Neural-network predictions for possibly hypothetical materials

* β-Ga2O3(100) contacted by Sc5Sn3: ML-r2SCAN with HSE06 band edges (remark: this method failed a lab check) electron barrier 0.05 eV
* Si(110) contacted by Au2Ga: ML-r2SCAN with HSE06 band edges (remark: this method failed a lab check) electron barrier 0.77 eV
* Ga2AsSb(001) contacted by YIn3: ML-r2SCAN with HSE06 band edges (remark: this method failed a lab check) electron barrier -0.18 eV
* BP(001) contacted by ZrOs2: ML-r2SCAN with HSE06 band edges (remark: this method failed a lab check) electron barrier 0.95 eV
* 6H-SiC(000-1) contacted by TaGe2: ML-r2SCAN with HSE06 band edges (remark: this method failed a lab check) electron barrier 1.61 eV
* α-Ga2O3(0001) contacted by Pd2Si: ML-r2SCAN with HSE06 band edges (remark: this method failed a lab check) electron barrier 1.17 eV
* VSb2 on β-Ga2O3(001): ML-r2SCAN with HSE06 band edges (remark: this method failed a lab check) electron barrier 0.46 eV
* HfPd3 on H-terminated diamond(110): ML-r2SCAN with HSE06 band edges (remark: this method failed a lab check) electron barrier 4.83 eV
* IrSn on InP(001): ML-r2SCAN with HSE06 band edges (remark: this method failed a lab check) electron barrier 0.40 eV
* Ni3Ga on 6H-SiC(0001): ML-r2SCAN with HSE06 band edges (remark: this method failed a lab check) electron barrier 1.19 eV
* SiGe(100) contacted by Mo2C: ML-r2SCAN with HSE06 band edges (remark: this method failed a lab check) electron barrier 0.66 eV
* TaB on CdSe(0001): ML-r2SCAN with HSE06 band edges (remark: this method failed a lab check) electron barrier -0.43 eV